# Properties predicted by machine learning for materials that may not exist (not simulated directly)

Crystal  Symmetry  Functional  Universal elastic anisotropy (A_U)
Fe16Si21W2C  R-3m, No. 166  ML-DFT (r2SCAN)  0.12
BaMnSO4ClF  P21/c, No. 14  ML-r2SCAN+U  0.5
Cd14BaBi  P-6m2  ML-DFT (r2SCAN)  0.5
Mn2CuSr4O9  P1, No. 1  ML-r2SCAN+U  0.4
SbZn2Al2  I4/mmm, No. 139  ML-DFT (r2SCAN)  0.9
WRu8Pd3Zn5  P4mm, No. 99  ML-DFT (r2SCAN)  0.6
Ba3Au3Sb4  I-43d  ML-DFT (r2SCAN)  0.08
Pd6V2Nb7Hf6  R-3m, No. 166  ML-DFT (r2SCAN)  0.21
Sr3MgMn2CrSn2  P212121  ML-DFT (r2SCAN)  0.3
BaLa5Ga3  P63/mcm  ML-DFT (r2SCAN)  0.3
Zn6Cr5Mn  P-4m2  ML-DFT (r2SCAN)  2.5
TiHfS4  I41md, No. 109  ML-DFT (r2SCAN)  1.9